Estimates for ideal, clean interfaces

P63/mmc Be(10-10) on I41/amd MoB(001) by estimated r2SCAN+rVV10 => ideal work of separation (W_sep) 3.8 J/m²
Pm-3m TmMg(110) on P-3m1 Hf2N2S(01-11) by estimated r2SCAN+rVV10 (remark: this method failed a lab check: work of separation) => ideal work of separation (W_sep) 2 J/m²
Cmcm Zr3AlN(021) on Fm-3m Ag(110) by estimated r2SCAN+rVV10 => ideal work of separation (W_sep) 2.6 J/m²
fcc Pd(110) on top of cubic YIr₂(110) by estimated r2SCAN+rVV10 => ideal work of separation (W_sep) 4.8 J/m²
Pm-3m NdB6(111) on P-3m1 Mg3Nb6O11(0001) by estimated r2SCAN+rVV10 (remark: this method failed a lab check: work of separation) => ideal work of separation (W_sep) 1.5 J/m²
I4/mcm TiSb2(110) on Pm-3m ScPt3(111) by estimated r2SCAN+rVV10 => ideal work of separation (W_sep) 3.1 J/m²
Pnma SrNbO3(010) on P-6m2 WN(10-12) by estimated r2SCAN+rVV10 => ideal work of separation (W_sep) 3.6 J/m²
tetragonal RbN₃(001) on top of γ-AgI(100) by estimated r2SCAN+rVV10 => ideal work of separation (W_sep) 0.6 J/m²
Fm-3m Th(110) on F-43m AlAs(110) by estimated r2SCAN+rVV10 (remark: this method failed a lab check: work of separation) => ideal work of separation (W_sep) 2 J/m²
tetragonal TiAl₃(112) on top of hexagonal Nb₃Se₄(101̄0) by estimated r2SCAN+rVV10 => ideal work of separation (W_sep) 1.6 J/m²
rhombohedral LaCuO₃(011̄2) on top of orthorhombic LaRh(010) by estimated r2SCAN+rVV10 => ideal work of separation (W_sep) 5 J/m²
Fe(110)/Ga₂O₃(100) (β-gallia type) interface by estimated r2SCAN+rVV10 (remark: this method failed a lab check: a work of adhesion's change between two substrates) => separation work 1.4 J/m²